| Crystal | Space group | Functional | Transverse elastic wave velocity vt [km s⁻¹] |
|---|---|---|---|
| orthorhombic Mg5TiSc6 | Cmmm | ML-r2SCAN | 3.24 |